Every entry in this file is a machine-learned estimate of what the listed functional would return, not a calculated or measured result. Some random noise has been added.

Entry for a single Mn interstitial in the interfacial region of PtGe₂/Si(100) (remark: an idealized interface): estimated DFT (r2SCAN) segregation energy (negative when the best interface site is more stable than a site inside the semiconductor) = about -1.0 eV.
The estimated DFT (r2SCAN) interface segregation energy (referenced to the dopant inside the semiconductor, negative if the best interface site attracts it) for In at a site normally held by Si where ScGe (CrB type) meets SiGe(100) (remark: an idealized interface) is -1.2 eV.
For Be substituting for Si at the interface that Si(100) forms with TaNi₃ (remark: an idealized interface), the dopant segregation energy (best interface site relative to the semiconductor interior, negative if the interface is preferred) at the estimated DFT (r2SCAN) level of theory is -2.4 eV.
For a system consisting of an interface between Sc₃Si₅ (AlB2 type with ordered vacancies) and SiGe(100) containing substitutional Mg (remark: an idealized interface), the estimated DFT (r2SCAN) segregation energy per dopant atom is about -1.7 eV.
Our estimated DFT (r2SCAN) estimate of the best-site segregation energy for interstitial S at the plane of contact between Ta₂Si (CuAl2 type) and Si(100) (remark: an idealized interface) is -3.25 eV.
In this work, the interface segregation energy (referenced to the dopant inside the semiconductor, negative if the best interface site attracts it) for B at an interstitial site at the junction of Mo₂B and Si(100) (remark: an idealized interface) at the estimated DFT (r2SCAN) level is -3.3 eV.
Q: What is the estimated DFT (r2SCAN) interfacial dopant segregation energy for Ga on the Si sublattice at the Si(100) face beneath a layer of PdSn₃ (remark: an idealized interface)? A: -0.98 eV.
Checked the estimated DFT (r2SCAN) segregation energy (minimum dopant energy over interface sites minus its energy within the semiconductor) for the Te_Si substitutional defect sitting between the VN film and the Si(110) surface (remark: an idealized interface) and got -1.53 eV.
In the case of substitutional C in the interfacial region of Hf/Ge(110) (remark: an idealized interface), the segregation energy (negative when the best interface site is more stable than a site inside the semiconductor) from estimated DFT (r2SCAN) is -1.84 eV.
Property: segregation energy (minimum dopant energy over interface sites minus its energy within the semiconductor); system: the Ta interstitial at the interface of HfAl₃ on Ge(110) (remark: an idealized interface); estimated DFT (r2SCAN) value: about -2.8 eV.
In this work, the interface segregation energy (lowest-energy interface site minus semiconductor bulk site) for substitutional S at the interface between amorphous Sc₂O₃ and Si₃Ge(001) (remark: an idealized interface; a learned potential made the glass) at the estimated DFT (r2SCAN) level is -1.46 eV.
